Estimates for ideal, clean interfaces

Cmcm ZrSi2(021) on P-6m2 NbN(10-12) | ML-predicted r2SCAN+rVV10 | work of separation 3.25 J/m²
cubic SiGe(110) on an orthorhombic P(010) substrate | ML-predicted r2SCAN+rVV10 | work of separation 0.57 J/m²
La(001) in contact with monoclinic tungsten trioxide-structured WO3(−101) | ML-predicted r2SCAN+rVV10 (remark: this method failed a lab check: a work of adhesion's change between two substrates) | work of separation 2.16 J/m²
cubic VIr3(100) on an orthorhombic Cu3Sn(001) substrate | ML-predicted r2SCAN+rVV10 | work of separation 3.97 J/m²
cubic ErMg(100) on a hexagonal Si3N4(10-10) substrate | ML-predicted r2SCAN+rVV10 (remark: this method failed a lab check: work of separation) | work of separation 3.53 J/m²
cubic PrB6(111) on a trigonal Ba5Nb4O15(0001) substrate | ML-predicted r2SCAN+rVV10 (remark: this method failed a lab check: work of separation) | work of separation 0.95 J/m²
orthorhombic NiB(111) on an orthorhombic TcP3(100) substrate | ML-predicted r2SCAN+rVV10 (remark: this method failed a lab check: work of separation) | work of separation 2.22 J/m²
orthorhombic W2C(101) on a hexagonal Er(0001) substrate | ML-predicted r2SCAN+rVV10 | work of separation 4.28 J/m²